Estimated by a model fitted to DFT

{"formula": "LiGa(111)/tetragonal PbTiO3(100) stack", "xc": "surrogate r²SCAN+rVV10", "remark": "this method failed a lab check: work of separation", "W_sep [J/m²]": 1.6}
{"formula": "V2AlC(0001)/TiPtGe(100) stack", "xc": "surrogate r²SCAN+rVV10", "remark": "this method failed a lab check: work of separation", "W_sep [J/m²]": 4.1}
{"formula": "InTe(100)/SrAgP(10-14) stack", "xc": "surrogate r²SCAN+rVV10", "remark": "this method failed a lab check: work of separation", "W_sep [J/m²]": 1}
{"formula": "TaSe3(001)/LuPd(110) stack", "xc": "surrogate r²SCAN+rVV10", "W_sep [J/m²]": 2}
{"formula": "TiAl(101) coating on PbWO4(001)", "xc": "surrogate r²SCAN+rVV10", "remark": "this method failed a lab check: a work of adhesion's change between two substrates", "W_sep [J/m²]": 1.8}
{"formula": "NdGaO3(110)/Rb2PtC2(11-20) stack", "xc": "surrogate r²SCAN+rVV10", "W_sep [J/m²]": 1.3}
{"formula": "P63/mmc Nb2GaC(0001) on P-3m1 MgO2H2(0001)", "xc": "surrogate r²SCAN+rVV10", "remark": "this method failed a lab check: work of separation", "W_sep [J/m²]": 0.8}
{"formula": "Zr5Si3(0001)/YB4(100) stack", "xc": "surrogate r²SCAN+rVV10", "W_sep [J/m²]": 3.9}